Machine-learning estimates, not calculations

Formula  Theory  Remark  Work of separation [J/m²]
CaMg2N2(0001) (P-3m1) with a PtSi(100) (Pnma) overlayer  estimated r2SCAN+rVV10  this method failed a lab check: work of separation  2.8
BaPd(010) (Cmcm) with an AlB2(10-11) (P6/mmm) overlayer  estimated r2SCAN+rVV10  -  1.4